Predictions of a model fitted to DFT for possibly hypothetical materials (not simulated directly).

## IrAs2 (space group P21/c)
ML-DFT-r2SCAN results
transverse sound velocity: 3.23 km s⁻¹